Crystal; Theory; Remark; Energy of formation ΔEf [eV/atom]
a-(ZrO2)0.857(Al2O3)0.143; ML-r2SCAN+rVV10; a learned potential made the glass; -3.57
amorphous In37Si30Sn18Zn15 oxide; ML-r2SCAN+rVV10; a learned potential made the glass; -2.13
a-Ag11Ge16Se35S38 (at.%); ML-r2SCAN+rVV10; a learned potential made the glass; -0.07
a-(GeO2)0.621(Ga2O3)0.255(In2O3)0.124; ML-r2SCAN+rVV10; a learned potential made the glass; -1.82
Fe67Co25B8 metallic glass (at.%); ML-r2SCAN meta-GGA; a learned potential made the glass; 0.07
a-Al0.62W0.23Y0.08B0.07O1.23N0.41; ML-r2SCAN+rVV10; a learned potential made the glass; -2.49
a-Ge11Te9S80 (at.%); ML-r2SCAN+rVV10; a learned potential made the glass; -0.01
a-(GeO2)0.613(Al2O3)0.156(SiO2)0.197(ZnO)0.035; ML-r2SCAN+rVV10; a learned potential made the glass; -2.28
amorphous Sb23P12Te65; ML-r2SCAN+rVV10; a learned potential made the glass; 0.07
a-Al19Ge11Te22Se48 (at.%); ML-r2SCAN+rVV10; a learned potential made the glass; -0.39
Fe69Zr8Co3P20 metallic glass (at.%); ML-r2SCAN meta-GGA; a learned potential made the glass; -0.21
amorphous Fe53Nb15Se21Hf11; ML-r2SCAN meta-GGA; a learned potential made the glass; -0.19